These calculated values have been blurred a little, so none is exact

With approximate HSE, we obtain for a pair made of O replacing Se and a vacancy on the W sublattice in 2H-tungsten diselenide a (2-/1-) charge transition level above the VBM of 1.08 eV.

Calculations on a pair made of Al replacing Ga and Mg replacing Ga in beta-gallia with approximate HSE yield a (1-/0) charge transition level above the VBM of 1.07 eV.

Calculations on a pair made of La replacing Hf and N replacing O in monoclinic hafnium dioxide (space group P2$_{1}$/c) with approximate HSE (remark: La_Hf–N_O(+1) has rearranged away from the named sites; the host may rearrange around La_Hf–N_O(+1); La_Hf–N_O(0) has rearranged away from the named sites; the host may rearrange around La_Hf–N_O(0)) yield a (0/1+) charge transition level above the VBM of 1.68 eV.

Calculations on a pair made of N replacing O and a vacancy on the O sublattice in ordered Hf$_{0.5}$Zr$_{0.5}$O$_{2}$ (space group Pc) (ordered arrangement of the alloy atoms) with approximate HSE (remark: a level of N_O–v_O may be missing) yield an E$_{b}$ for ($\mathrm{N_{O}}$-$\mathrm{V_{O}}$)[3-] formed from $\mathrm{N_{O}}$[1-] + $\mathrm{V_{O}}$[2-] (> 0 is attractive) of 0.27 eV.

With approximate r²SCAN, we obtain for the Ge–vacancy pair moving on the Ni sublattice in fcc nickel an E$_{m}$ (3D) of 1.12 eV.

Calculations on Al on Si's site next to a vacancy of O in ZrSiO4 (space group I41/amd) with approximate HSE yield an E$_{b}$ for ($\mathrm{Al_{Si}}$-$\mathrm{V_{O}}$)[1-] formed from $\mathrm{Al_{Si}}$[1-] + $\mathrm{V_{O}}$[0] (> 0 is attractive) of -0.51 eV.

Calculations on a pair made of a vacancy on the B sublattice and an interstitial H atom in cubic boron nitride with approximate HSE yield an E$_{b}$ for neutral pair from neutral constituents (> 0 is attractive) of 7.46 eV.

With approximate HSE, we obtain for a pair made of As replacing Si and a vacancy on the Si sublattice in 4H-silicon carbide (remark: As_Si–v_Si can rearrange into a lower defect) a (3-/2-) charge transition level above the VBM of 3.17 eV.

With approximate HSE, we obtain for the Sr–vacancy pair moving on the Sn sublattice in rutile stannic oxide (q=-6) (remark: The guest and the vacancy have formal charges of one sign, so they may repel, and be kept together only by the definition) an E$_{m}$ (3D) of 2.31 eV.

Calculations on interstitial Ar ($\mathrm{Ar_{i}}$) diffusion in ordered crystalline IGZO (q=0) with approximate r²SCAN yield a migration energy barrier along the [0 1 0] direction of 0.79 eV.

Calculations on a pair made of C replacing O and Sr replacing Zr in m-zirconium oxide with approximate HSE (remark: C_O–Sr_Zr(+4) is lower with its parts further apart; the host may rearrange around C_O–Sr_Zr(+4); C_O–Sr_Zr(+4) may not be converged) yield a (2+/4+) charge transition level above the VBM of 2.97 eV.

Calculations on the Ag–vacancy pair moving on the Co sublattice in fluorite-type cobalt disilicide with approximate r²SCAN yield an E$_{m}$ (3D) of 2.07 eV.

With approximate HSE, we obtain for a pair made of N replacing S and a vacancy on the W sublattice in 2H-tungsten disulphide (space group P6$_{3}$/mmc) (remark: N_S–v_W(-3) may not be converged) a (3-/2-) charge transition level above the VBM of 1.47 eV.

Calculations on a pair made of Se replacing As and a vacancy on the Ga sublattice in zinc-blende gallium(III) arsenide (space group F-43m) with approximate HSE (remark: v_Ga can rearrange into a lower defect) yield an E$_{b}$ for ($\mathrm{Se_{As}}$-$\mathrm{V_{Ga}}$)[1-] formed from $\mathrm{Se_{As}}$[1+] + $\mathrm{V_{Ga}}$[2-] (> 0 is attractive) of 1.71 eV.

Calculations on a pair made of Ca replacing Al and O replacing N in wurtzite aluminum nitride (space group P6$_{3}$mc) with approximate HSE yield an E$_{b}$ for Fermi energy at mid-gap (> 0 is attractive) of 1.23 eV.

Calculations on a pair made of Ga replacing Al and a vacancy on the Al sublattice in α-aluminium oxide (space group R-3c) with approximate HSE (remark: Ga_Al–v_Al(+3) can rearrange into a lower defect; Ga_Al–v_Al(+2) can rearrange into a lower defect; Ga_Al–v_Al can rearrange into a lower defect) yield a (2+/3+) charge transition level above the VBM of 0.2 eV.

Calculations on a pair made of Zr replacing Y and Zr replacing Y in cubic yttrium(III) oxide with approximate HSE yield an E$_{b}$ for ($\mathrm{Zr_{Y}}$-$\mathrm{Zr_{Y}}$)[2-] formed from $\mathrm{Zr_{Y}}$[1-] + $\mathrm{Zr_{Y}}$[1-] (> 0 is attractive) of 0.3 eV.

Calculations on interstitial As ($\mathrm{As_{i}}$) diffusion in orthorhombic disilicon dinitride oxide (q=-1) with approximate r²SCAN yield a migration energy barrier along the [0 0 1] direction of 1.05 eV.

With approximate r²SCAN, we obtain for the N–vacancy pair moving on the O sublattice in rhombohedral lanthanum aluminum oxide (q=+1) an E$_{m}$ (3D) of 1.06 eV.

With approximate HSE, we obtain for a pair made of Y replacing Ti and Y replacing Ti in anatase titania an E$_{b}$ for neutral pair from neutral constituents (> 0 is attractive) of 0.03 eV.

Calculations on interstitial vanadium diffusion in tetragonal stannous oxide (q=+2, unpaired electrons: 3) with approximate HSE yield a ΔE$_{m}$ for migration in the (0 0 1) plane of 1.08 eV.

Calculations on a pair made of N replacing O and Si replacing Ge in α-quartz germanium oxide (space group P3$_{1}$21) with approximate HSE (remark: the host may rearrange around N_O–Si_Ge(+2); the host may rearrange around N_O(+2)) yield an E$_{b}$ for ($\mathrm{N_{O}}$-$\mathrm{Si_{Ge}}$)[2+] formed from $\mathrm{N_{O}}$[2+] + $\mathrm{Si_{Ge}}$[0] (> 0 is attractive) of -0.21 eV.

Calculations on Si on Sc's site next to Si on Sc's site in cubic Sc2O3 (space group Ia-3) with approximate HSE (remark: some electrons of Si_Sc–Si_Sc(-4) may be the host's own) yield a (4-/2-) charge transition level below the CBM of 0.39 eV.

With approximate r²SCAN, we obtain for F migration by the interstitial mechanism in In2O3 (space group Ia-3) (bixbyite, charge -1) an E$_{m}$ (3D) of 1.88 eV.